1. rhombohedral CoLa2MgO6 (space group R-3, #148): ML-r2SCAN+U predicted band gap 1.68 eV
2. orthorhombic AgS4Y6 (space group Cmcm, #63): ML-r²SCAN predicted band gap 0.00 eV
3. rhombohedral AgFe2NaO4 (space group R-3m, #166): ML-TASK predicted band gap 1.33 eV
4. Ba2Ti2O5 (space group P4/mmm): ML-r2SCAN+U predicted band gap 0.00 eV
5. tetragonal NiO2Pd4V (space group P4/mmm, #123): ML-r²SCAN predicted band gap 0.00 eV
6. tetragonal Al2SSn (space group I-42d, #122): ML-TASK predicted band gap 1.58 eV
7. trigonal O6SnTeTl2 (space group P-31c, #163): ML-r²SCAN predicted band gap 2.30 eV
8. cubic Ba3Hf (space group Pm-3n, #223): ML-r²SCAN predicted band gap 0.00 eV